These calculated values have been blurred a little, so none is exact.

Note on a PtSTe/ZrSSe heterobilayer (remark: unreliable, as it has next to no gap; this method failed a lab check: barrier for holes): valence band offset (bottom layer relative to the top layer) with approximate r2SCAN+rVV10 with HSE06 band edges is -1.1 eV.
Approximate r2SCAN+rVV10 with HSE06 band edges predicts the valence band offset (bottom layer relative to the top layer) for a bismuth oxychloride/ZrSeS heterobilayer (remark: this method failed a lab check: barrier for holes) to be about 2.28 eV.
Our approximate r2SCAN+rVV10 with HSE06 band edges estimate of the valence band offset (bottom layer relative to the top layer) for a bismuth selenide/phosphorene heterobilayer (remark: unreliable, as it has next to no gap; this method failed a lab check: barrier for holes) is 0.87 eV.
Approximate r2SCAN+rVV10 with HSE06 band edges puts the valence band offset (bottom layer relative to the top layer) for a MoₓW₁₋ₓTe₂ (x = 0.5)/platinum ditelluride heterobilayer (remark: this method failed a lab check: barrier for holes) at about 0.8 eV.
Property: valence band offset (bottom layer relative to the top layer); system: LaOCl on WSi2N4 (remark: this method failed a lab check: barrier for holes); approximate r2SCAN+rVV10 with HSE06 band edges value: 2.18 eV.
The approximate r2SCAN+rVV10 with HSE06 band edges data give the valence band offset (bottom layer relative to the top layer) for PbO on Bi2Te2S (remark: this method failed a lab check: barrier for holes) as 0.0 eV.
